Estimates for ideal, clean interfaces

TaAs(001) (I4_1md)/MgBe2N2(0001) (P-3m1)
functional: surrogate r2SCAN+rVV10
remark: this method failed a lab check: work of separation
work per unit area to separate the interface into two free surfaces: 0.43 J/m2

ThO2(110) (Fm-3m)/La2O2Se(01-11) (P-3m1)
functional: surrogate r2SCAN+rVV10
work per unit area to separate the interface into two free surfaces: 0.86 J/m2

CsAgO(110) (I4/m)/Cs2HgO2(001) (I4/mmm)
functional: surrogate r2SCAN+rVV10
work per unit area to separate the interface into two free surfaces: 0.31 J/m2

TbHg(110) (Pm-3m)/CoSn2(100) (I4/mcm)
functional: surrogate r2SCAN+rVV10
work per unit area to separate the interface into two free surfaces: 1.92 J/m2

BiTaO4(010) (Pnna)/ZnO(10-10) (P6_3mc)
functional: surrogate r2SCAN+rVV10
work per unit area to separate the interface into two free surfaces: 0.83 J/m2

TlCl(110) (Pm-3m)/Cu3TaS4(110) (P-43m)
functional: surrogate r2SCAN+rVV10
work per unit area to separate the interface into two free surfaces: 0.67 J/m2

Pm-3m TmTl(110) on F-43m HfPdSn(100)
functional: surrogate r2SCAN+rVV10
remark: this method failed a lab check: work of separation
work per unit area to separate the interface into two free surfaces: 2.24 J/m2

R-3m Sb(0001) on Pnma Ni2Ge(001)
functional: surrogate r2SCAN+rVV10
work per unit area to separate the interface into two free surfaces: 1.67 J/m2

Pt(110) (Fm-3m)/SiO2(100) (P4_12_12)
functional: surrogate r2SCAN+rVV10
remark: this method failed a lab check: work of separation
work per unit area to separate the interface into two free surfaces: 2.38 J/m2

KMgF3(100) (Pm-3m)/YN(100) (Fm-3m)
functional: surrogate r2SCAN+rVV10
work per unit area to separate the interface into two free surfaces: 0.69 J/m2

Pnma Cr3C2(100) on I-42d AgAlS2(101)
functional: surrogate r2SCAN+rVV10
remark: this method failed a lab check: work of separation
work per unit area to separate the interface into two free surfaces: 2.25 J/m2

CoSn2(110) (I4/mcm)/Li(110) (Im-3m)
functional: surrogate r2SCAN+rVV10
work per unit area to separate the interface into two free surfaces: 1.89 J/m2

YNbO4(010) (C2/c)/Zn3Mo2O9(001) (P2_1/m)
functional: surrogate r2SCAN+rVV10
work per unit area to separate the interface into two free surfaces: 1.06 J/m2

TiRu(110) (Pm-3m)/ScAlO3(001) (Pnma)
functional: surrogate r2SCAN+rVV10
remark: this method failed a lab check: work of separation
work per unit area to separate the interface into two free surfaces: 2.59 J/m2

Im-3m Ir3Ge7(100) on Fm-3m RbF(100)
functional: surrogate r2SCAN+rVV10
remark: this method failed a lab check: work of separation
work per unit area to separate the interface into two free surfaces: 0.46 J/m2

ScAs(100) (Fm-3m)/Si3Ge(110) (P-4m2) [diamond structure (100)]
functional: surrogate r2SCAN+rVV10
remark: this method failed a lab check: work of separation
work per unit area to separate the interface into two free surfaces: 1.62 J/m2

Ti3B4(001) (Immm)/MnPd(110) (P4/mmm)
functional: surrogate r2SCAN+rVV10
work per unit area to separate the interface into two free surfaces: 3.28 J/m2

ZrPtGe(001) (Pnma)/Ag3AsS3(11-20) (R3c)
functional: surrogate r2SCAN+rVV10
remark: this method failed a lab check: work of separation
work per unit area to separate the interface into two free surfaces: 1.79 J/m2

Ta2B(001) (I4/mcm)/FeP2(101) (Pnnm)
functional: surrogate r2SCAN+rVV10
remark: this method failed a lab check: work of separation
work per unit area to separate the interface into two free surfaces: 5.48 J/m2

I4/mmm In(001) on P63mc KSnAs(10-10)
functional: surrogate r2SCAN+rVV10
remark: this method failed a lab check: work of separation
work per unit area to separate the interface into two free surfaces: 0.82 J/m2

Co(0001) (P6_3/mmc)/TaP(103) (I4_1md)
functional: surrogate r2SCAN+rVV10
work per unit area to separate the interface into two free surfaces: 3.74 J/m2

YGe(001) (Cmcm)/ZnSe(111)B (F-43m)
functional: surrogate r2SCAN+rVV10
remark: this method failed a lab check: work of separation
work per unit area to separate the interface into two free surfaces: 1.46 J/m2

Pm-3m FeNi3(111) on Fm-3m ZrO2(111)
functional: surrogate r2SCAN+rVV10
remark: this method failed a lab check: work of separation
work per unit area to separate the interface into two free surfaces: 1.25 J/m2

Y4C5(010) (Pbam)/Cd2GeAs4(100) (Pnma)
functional: surrogate r2SCAN+rVV10
remark: this method failed a lab check: work of separation
work per unit area to separate the interface into two free surfaces: 1.8 J/m2

TiC(100) (Fm-3m)/SmRh(110) (Pm-3m)
functional: surrogate r2SCAN+rVV10
work per unit area to separate the interface into two free surfaces: 2.54 J/m2

YB12(110) (Fm-3m)/Cu3Ge(100) (Pmmn)
functional: surrogate r2SCAN+rVV10
work per unit area to separate the interface into two free surfaces: 2.68 J/m2

Pm-3m TmIn3(110) on R-3c GaBO3(10-11)
functional: surrogate r2SCAN+rVV10
remark: this method failed a lab check: work of separation
work per unit area to separate the interface into two free surfaces: 1.83 J/m2

V3B4(112) (Immm)/Ru(10-11) (P6_3/mmc)
functional: surrogate r2SCAN+rVV10
work per unit area to separate the interface into two free surfaces: 5.42 J/m2

P63/mmc Co(10-10) on Fm-3m Rh2P(111)
functional: surrogate r2SCAN+rVV10
work per unit area to separate the interface into two free surfaces: 2.83 J/m2

Ti5Al2C3(0001) (R-3m)/InGaP2(112) (P-4m2) [zincblende (110)]
functional: surrogate r2SCAN+rVV10
remark: this method failed a lab check: work of separation
work per unit area to separate the interface into two free surfaces: 3.07 J/m2

Co(110) (Fm-3m)/RbLaS2(10-14) (R-3m)
functional: surrogate r2SCAN+rVV10
remark: this method failed a lab check: work of separation
work per unit area to separate the interface into two free surfaces: 1.13 J/m2

B6O(0001) (R-3m)/MgF2(101) (P4_2/mnm)
functional: surrogate r2SCAN+rVV10
work per unit area to separate the interface into two free surfaces: 1.17 J/m2